Learned estimates of DFT results (not first-principles results):

Task: estimate the ML-r2SCAN+rVV10 result for HfK4GeI4Br6 (R-3, rhombohedral).
Answer: hole effective mass m_h* 1.96 mₑ

Q: What does ML-r2SCAN, without spin-orbit coupling, averaged at 300 K, over all directions give for Ti7MgO6N6 (Pa-3, cubic)?
A: The avg. m_h* is 1.34 mₑ.

Q: What does ML-DFT (r2SCAN) give for Ta5V6Ag3Au2O32 (C2/m)?
A: The hole effective mass m_h* is 9.3 mₑ.

Task: estimate the ML-r2SCAN+rVV10 result for C12H8CdN8 (C2/c).
Answer: hole effective mass m_h* 8.7 mₑ

Task: estimate the ML-r2SCAN, averaged at 300 K, over all directions result for Al3ScCa6N8 (P-1, triclinic).
Answer: avg. m_h* 2.40 mₑ

Q: What does ML-r2SCAN+rVV10 give for C6H10Br2Cl2CuN8 (P21/c, monoclinic)?
A: The hole effective mass m_h* is 7.4 mₑ.

Q: What does ML-r2SCAN+rVV10, averaged at 300 K give for Na3PaGe2S6 (C2/m)?
A: The avg. m_h* is 0.90 mₑ.

Task: estimate the ML-DFT (r2SCAN) result for ZnCa5O6 (C2/m, monoclinic).
Answer: hole effective mass m_h* 3.6 mₑ

Task: estimate the ML-r2SCAN+U result for MnCd2Cs3F9 (P-3m1, trigonal).
Answer: hole effective mass m_h* 3.03 mₑ

Q: What does ML-r2SCAN+rVV10 give for ScInF6 (C2/m, monoclinic)?
A: The hole effective mass m_h* is 4.3 mₑ.

Q: What does ML-r2SCAN+U give for Ba3NbCo2W3O18 (P42/nmc)?
A: The hole effective mass m_h* is 2.92 mₑ.

Q: What does ML-DFT (r2SCAN) give for CsBC2N2O8 (Cmcm, orthorhombic)?
A: The hole effective mass m_h* is 12.3 mₑ.

Task: estimate the ML-r2SCAN+rVV10 result for SnSc2At2 (P63, hexagonal).
Answer: hole effective mass m_h* 0.71 mₑ

Q: What does ML-r2SCAN+rVV10, averaged at 300 K give for RuYO4 (P21/c, monoclinic)?
A: The avg. m_h* is 5.0 mₑ.

Task: estimate the ML-r2SCAN+rVV10 result for AlPrSe3 (Cmc21, orthorhombic).
Answer: hole effective mass m_h* 0.86 mₑ

Q: What does ML-r2SCAN+rVV10 give for Sr3As4O12Br2 (P21/m, monoclinic)?
A: The hole effective mass m_h* is 3.3 mₑ.

Task: estimate the ML-r2SCAN+rVV10 result for RbScS2 (R-3m).
Answer: hole effective mass m_h* 0.74 mₑ

Q: What does ML-r2SCAN+rVV10 give for Ag3Na2RbAs2 (R-3m, rhombohedral)?
A: The hole effective mass m_h* is 0.44 mₑ.

Q: What does ML-DFT (r2SCAN) give for Rb2HfF6 (Fm-3m)?
A: The hole effective mass m_h* is 13.9 mₑ.

Task: estimate the ML-DFT (r2SCAN) result for K3Bi2As3O12 (C2/c, monoclinic).
Answer: hole effective mass m_h* 5.1 mₑ

Task: estimate the ML-DFT (r2SCAN) result for NaCu2F8 (P21/c, monoclinic).
Answer: hole effective mass m_h* 16.3 mₑ

Q: What does ML-r2SCAN+rVV10 give for NpLiBr6 (C2/m, monoclinic)?
A: The hole effective mass m_h* is 3.8 mₑ.

Q: What does ML-r2SCAN+U give for MgBaCl2F2 (P-1, triclinic)?
A: The hole effective mass m_h* is 3.9 mₑ.

Q: What does ML-r2SCAN+U give for Mn4MgO8 (R-3m, rhombohedral)?
A: The hole effective mass m_h* is 2.48 mₑ.